Machine-learning estimates, not calculations

Q: What does ML-estimated HSE06 give for Zr substituting for Hf immediately neighbouring an interstitial K atom in monoclinic HfO2 (remark: shallow levels aren't counted)?
A: The 0/-1 charge-state transition energy above the VBM is 5.48 eV.